1. CuZr6Ge2 (P-62m): ML-DFT-r2SCAN energy width ΔE of the hyperbolic window 0.000 eV